Estimates from a network trained on simulations for real and hypothetical materials (not simulated directly).

Bi2TeSe5 in I4/mmm by ML-r²SCAN+rVV10 → shear modulus 15 GPa
Zr4HfGa12 in Im-3m by ML-DFT (r2SCAN) → shear modulus 50 GPa